Surrogate-model predictions

Task: estimate the ML-r2SCAN+rVV10 result for Cs₂PtCl₆ (100) on top of monoclinic BiVO₄ (010).
Answer: work of separation 0.22 J/m²